Machine-learning estimates, not calculations

Ag on Si's site next to F on O's site in low quartz (SiO2) was studied in estimated HSE06, where its binding energy (positive if they attract) (Ag_Si(-1) + F_O(+1) → Ag_Si–F_O(0)) equals 3.14 eV.
Within ML-HSE06, Sn at a site normally held by Ga with one Be atom in an interstitial position as its nearest neighbour in wurtzite GaN is found to have a binding energy (positive if they attract) (Fermi level at the conduction band's bottom) of 0.06 eV.
Within ML-HSE06, P on the Hf sublattice in the first coordination shell of the Mn_i defect in monoclinic HfO2 (space group P21/c) is found to have a reaction energy gain for P_Hf(+1) + Mn_i(+5) → P_Hf–Mn_i(+6) of 0.27 eV.
P on the Si sublattice next to Ni at an interstitial site in silicon was studied in estimated HSE06, where its charge-neutral pair binding energy equals -0.07 eV.
Gallium replacing an oxygen atom paired with magnesium replacing a gallium atom in β-Ga2O3 was studied in surrogate HSE06, where its equilibrium binding energy at mid-gap equals 1.63 eV.